Machine-learning estimates, not calculations

compound, functional, remark, ideal work of separation [J/m^2]
P4/mmm FePt(100) on I4/mmm Bi2O2Te(103), ML-estimated r2SCAN+rVV10, this method failed a lab check: work of separation, 1.84
cubic perovskite RbCaF3 (110)/orthorhombic PtO2 (010) stack, ML-estimated r2SCAN+rVV10, -, 1.34
tetragonal Sn (100)/orthorhombic MgB7 (010) stack, ML-estimated r2SCAN+rVV10, this method failed a lab check: work of separation, 2.08
hexagonal LaZn5 (10-10)/α-Ti3SiC2 (0001) stack, ML-estimated r2SCAN+rVV10, -, 3.47
P-3m1 PdTe2(0001) on Pnma MoO3(100), ML-estimated r2SCAN+rVV10, this method failed a lab check: work of separation, 0.33
Co (0001)/Fe2P-structured Pd2Si (11−21) interface, ML-estimated r2SCAN+rVV10, "this method has passed no lab check, and failed one on pairs that react", 3.41
tetragonal FeNi (101)/PuBr3-type DyCl3 (010) stack, ML-estimated r2SCAN+rVV10, this method failed a lab check: work of separation, 0.88
tetragonal CdZnTe2 (100) [zincblende (110)]/α-NaFeO2-type KBiS2 (10-14) stack, ML-estimated r2SCAN+rVV10, -, 0.44
α-W (111)/MoSi2-type OsAl2 (001) stack, ML-estimated r2SCAN+rVV10, this method failed a lab check: work of separation, 3.95
P21/m Ir4Si5(001) on Pbcn MgTe2O5(010), ML-estimated r2SCAN+rVV10, this method failed a lab check: work of separation, 2.05
rhombohedral Bi2GeTe4 (0001)/hexagonal CdSe (11-20) stack, ML-estimated r2SCAN+rVV10, -, 0.21
cubic NaCl (100)/orthorhombic RbO (001) stack, ML-estimated r2SCAN+rVV10, -, 0.17
L12 PaIr3 (100)/monoclinic Sr2Ru3O10 (10-1) stack, ML-estimated r2SCAN+rVV10, -, 4.57
Sc (0001)/GeO2 (0001) (quartz type) interface, ML-estimated r2SCAN+rVV10, this method failed a lab check: a work of adhesion's change between two substrates, 3.59
body-centered cubic Mo (110)/cubic CoAl (110) stack, ML-estimated r2SCAN+rVV10, -, 4.79
La(001) on RhSi(001) (FeSi structure), ML-estimated r2SCAN+rVV10, "this method has passed no lab check, and failed one on pairs that react", 2.93